Estimates for ideal, clean interfaces

{"compound": "body-centered tetragonal In(101) on hexagonal Na₃Sb(0001)", "method": "ML-predicted r2SCAN+rVV10", "remark": "this method failed a lab check: work of separation", "work of separation [J/m²]": 0.74}
{"compound": "tetragonal V₅Si₃(100) on tetragonal BaHI(001)", "method": "ML-predicted r2SCAN+rVV10", "remark": "this method failed a lab check: work of separation", "work of separation [J/m²]": 0.97}
{"compound": "tetragonal BaSrTi₂O₆(100) [perovskite (110)] on orthorhombic LaFeO₃(100)", "method": "ML-predicted r2SCAN+rVV10", "work of separation [J/m²]": 2.86}
{"compound": "Rh(111)/ZnTiO₃(10−14) interface", "method": "ML-predicted r2SCAN+rVV10", "remark": "this method failed a lab check: a work of adhesion's change between two substrates", "work of separation [J/m²]": 1.39}
{"compound": "cubic PtSn₂(110) on δ-NbN(100)", "method": "ML-predicted r2SCAN+rVV10", "work of separation [J/m²]": 1.42}
{"compound": "D022 NbGa₃(112) on 413 MAX phase AlTi₄N₃(0001)", "method": "ML-predicted r2SCAN+rVV10", "work of separation [J/m²]": 4.12}
{"compound": "rhombohedral Y₂C(10-14) on hexagonal Ru(10-11)", "method": "ML-predicted r2SCAN+rVV10", "work of separation [J/m²]": 3.27}
{"compound": "tetragonal WSi₂(101) on rhombohedral Al₂O₃(0001)", "method": "ML-predicted r2SCAN+rVV10", "remark": "this method failed a lab check: work of separation", "work of separation [J/m²]": 1.46}